Properties predicted by machine learning for real and hypothetical materials

At the ML-r2SCAN meta-GGA level, the (130) surface of orthorhombic GeNdSb (Cmcm) shows a work function of 3.88 eV.
According to ML-r2SCAN meta-GGA, the (131) surface of InAu5 (Cmmm) has a work function of 4.87 eV.
According to ML-r2SCAN meta-GGA, the (101) surface of Ir5Si3 (I4/mcm) has a work function of 5.08 eV.
At the ML-r2SCAN meta-GGA level, the (201) surface of Sr9Ga5Si7 (P4/mbm) shows a work function of 3.07 eV.
At the ML-r2SCAN meta-GGA level, the (010) surface of monoclinic Ag$_{3}$AuSr$_{3}$ (C2/m) shows a work function of 2.88 eV.
At the ML-r2SCAN meta-GGA level, the (11$\bar{1}$) surface of monoclinic GaIr$_{2}$Mg$_{6}$Pd$_{3}$Rh$_{2}$ (Cm) shows a work function of 3.89 eV.
At the ML-r2SCAN meta-GGA level, the (102) surface of orthorhombic CaGe$_{2}$Hf (Pnma) shows a work function of 3.44 eV.
At the ML-r2SCAN meta-GGA level, the (210) surface of orthorhombic CuSiV (Pnma) shows a work function of 4.74 eV.